Machine-learning estimates for materials that may not exist (not calculations)

1. TiAg$_3$Si (C2/c, #15): ML-DFT (r2SCAN) formation energy with SOC -0.05 eV atom⁻¹
2. FeSi$_2$Pt$_9$ (Im$\bar{3}$m, #229): ML-DFT (r2SCAN) formation energy with SOC -0.33 eV atom⁻¹
3. C14H14Cu2Br2B4 (P-1): ML-r²SCAN+rVV10 formation energy with SOC -0.07 eV atom⁻¹
4. Ta8ZnAl (P4/mmm): ML-DFT (r2SCAN) formation energy with SOC -0.05 eV atom⁻¹